# Output of a DFT surrogate

At the ML-HSE06+SOC level, InP/Al0.0625Ga0.9375Sb on InP(001) (remark: this method failed a lab check) shows a ΔE<sub>v</sub> (InP relative to Al<sub>0.0625</sub>Ga<sub>0.9375</sub>Sb) of -1.24 eV.
According to ML-r2SCAN, H<sub>6</sub>K<sub>2</sub>Zr (Ama2) has an effective hole mass of 1.94 m_0.